ML-r2SCAN predicts that trigonal Ta₁₂C₆S₁₁ (space group P3m1, No. 156) has a shear modulus of 41.1 GPa.

ML-r²SCAN+rVV10 with HSE06 band edges predicts that rhombohedral CuGaO₂ (112̄0) covered by rhombohedral GaF₃ (101̄4) has a valence offset (film less substrate) of -5.13 eV.

ML-r²SCAN with HSE06 band edges gives TaC on ZnO(0001) (remark: this method failed a lab check) an electron barrier of -0.51 eV.

ML-r²SCAN+rVV10 gives rhombohedral ordered BaS₀.₅Se₀.₅ (space group R3̄m, No. 166) a hole mass of 1.00 m_e.

ML-r2SCAN predicts that a dilute Au solute in W (space group Pm-3n) has a heat of solution from its element of 1.41 eV.

ML-HSE06 predicts that a (011) slab of orthorhombic NaBaP₃O₉ (space group P2₁2₁2₁, No. 19) (from the bulk band edges) has an ionization energy of 7.84 eV.

ML-HSE06+SOC predicts that the In₀.₁₂₅Al₀.₅Ga₀.₃₇₅Sb/AlSb heterojunction, coherently strained to (001)-oriented InAs (remark: this method failed a lab check) has a hole barrier from the first layer into the second of 0.28 eV.

ML-RPBE gives a (0001) slab of rhombohedral Y₂Zr₇ (space group R3̄m, No. 166) an adsorption energy of N by RPBE of -2.69 eV.